amorphous Si47Sr35B18 oxide by ML-r2SCAN (remark: a learned potential made the glass) => static dielectric constant ε_0 7.48
CuZnAl2 [I4/mmm, no. 139] by ML-r2SCAN => estimated band gap 0.00 eV
Ag6CdGa [P4/mmm, no. 123] by ML-r2SCAN => room-temperature resistivity 5.9 μΩ-cm
C14H8Br2 [P21, no. 4] by ML-HSE06 => estimated band gap 3.41 eV